# Properties predicted by machine learning for real and hypothetical materials (not simulated directly)

Cs2In2B2P4O16(OH)2(011) slab (P-1, triclinic), from the bulk band edges
functional: ML-DFT-HSE06
IP: 8.31 eV

Zn3CdSe8S2(001) slab (P2_1/m, monoclinic), from the bulk band edges
functional: ML-r2SCAN+rVV10
IP: 5.46 eV

Ni3Cr4NbO12(1-10) slab (P1, triclinic), from the bulk band edges
functional: ML-r2SCAN+U
IP: 5.56 eV

MnGeTe2(001) slab (P-4m2, tetragonal), from the bulk band edges
functional: ML-r2SCAN+rVV10
IP: 4.89 eV

NiW2Se5(001) slab (Pbcn, orthorhombic), from the bulk band edges
functional: ML-DFT-r2SCAN
IP: 5.06 eV

RbKCuP(10-1) slab (P2_1/m, monoclinic), from the bulk band edges
functional: ML-DFT-HSE06
IP: 1.96 eV

CsClF(001) slab (I4/mmm, tetragonal), from the bulk band edges
functional: ML-DFT-HSE06
IP: 6.41 eV

Be15Zn21Cr2NiO40(112) slab (P422, tetragonal), from the bulk band edges
functional: ML-DFT-r2SCAN
IP: 5.39 eV

LiS2 (P21), (100) surface, from the bulk band edges
functional: ML-DFT-HSE06
IP: 5.74 eV

C8H10Ga2N2Cd(11-1) slab (C2/c, monoclinic), from the bulk band edges
functional: ML-r2SCAN+rVV10
IP: 5.91 eV

Ti2NbTl2SbO12 (C2), (001) surface, from the bulk band edges
functional: ML-DFT-HSE06
IP: 7.93 eV

ordered Mg0.75Zn0.25S(0001) slab (P3m1, trigonal), from the bulk band edges
functional: ML-DFT-HSE06
IP: 6.90 eV

C5H5BrCuN3O2(100) slab (P2_1/c, monoclinic), from the bulk band edges
functional: ML-DFT-r2SCAN
IP: 4.37 eV

K2Zr2CrCoS8(011) slab (P1, triclinic), from the bulk band edges
functional: ML-DFT-HSE06
IP: 5.66 eV

BaMnO2S (Cmcm), (010) surface, from the bulk band edges
functional: ML-DFT-HSE06
IP: 6.23 eV

Ca5In2As6 (Pbam), (010) surface, from the bulk band edges
functional: ML-DFT-HSE06
IP: 3.02 eV

Ba2Ni(OH)6 (P21/c), (100) surface, from the bulk band edges
functional: ML-DFT-HSE06
IP: 5.23 eV

Sn2MnO6(101) slab (P4_2/mnm, tetragonal), from the bulk band edges
functional: ML-r2SCAN+U
IP: 7.50 eV

gallium oxybromide(001) slab (Pmmn, orthorhombic), from the bulk band edges
functional: ML-DFT-HSE06
IP: 7.77 eV

CsKBi2O4(30-1) slab (C2, monoclinic), from the bulk band edges
functional: ML-DFT-HSE06
IP: 4.77 eV

Ca2TaV2PO12(101) slab (P2, monoclinic), from the bulk band edges
functional: ML-DFT-HSE06
IP: 8.68 eV

H24C28BrN3O3(210) slab (Pc, monoclinic), from the bulk band edges
functional: ML-DFT-HSE06
IP: 5.97 eV

C6H6N4O4(010) slab (P-1, triclinic), from the bulk band edges
functional: ML-DFT-r2SCAN
IP: 6.27 eV

rubidium niobate(010) slab (P-1, triclinic), from the bulk band edges
functional: ML-DFT-r2SCAN
IP: 4.12 eV